# Output of a DFT surrogate

SrZnS2 (Cmc21), F on S's site by ML-r²SCAN+rVV10 with HSE06 band edges (remark: further charges may be stable) => (0/-) CTL above the VBM 2.53 eV
amorphous Ta60Si29La11 oxide by ML-r2SCAN meta-GGA (remark: a learned potential made the glass) => energy of formation per atom -3.03 eV/atom
cubic InTe(100) contact on cubic PbSe(100) by ML-r²SCAN+rVV10 with HSE06 band edges (remark: this method failed a lab check) => φBn -0.02 eV
La2BaS4 (Pnma, No. 62), chlorine dopant on a sulfur site by ML-r²SCAN with HSE06 band edges (remark: further charges may be stable) => (+/0) CTL above the VBM 2.66 eV
Cu3KSiTe2 (P-6, No. 174) by ML-r2SCAN meta-GGA => intrinsic resistivity at 300 K 48 uOhm cm
Si0.75Ge0.25/Si0.90625Sn0.09375 on Si0.5Ge0.5(001) by ML-HSE06 + SOC (remark: this method failed a lab check) => ΔEv (Si0.75Ge0.25 relative to Si0.90625Sn0.09375) -0.01 eV
β-(AlxGa1−x)2O3 (x = 0.375)/β-(AlxGa1−x)2O3 (x = 0.75) heterojunction grown on β-Al0.5Ga1.5O3(−201) by an ML model of a dielectric-dependent hybrid + SOC (remark: this method failed a lab check) => ΔEc (β-Al1.5Ga0.5O3 relative to β-Al0.75Ga1.25O3) 0.64 eV
Ca8TeY7O24 (P-1), (102) surface by ML-r2SCAN meta-GGA => surface formation energy 1.03 J m-2